Formula & Space group & Functional & Interband ε2 (0.5 eV) \\
\hline
Ca2ScGa4Al3 & P-4m2, no. 115 & ML-DFT-r2SCAN & 37.8 \\
NaIn2P2 & I4/mmm, no. 139 & ML-DFT-r2SCAN & 4.26 \\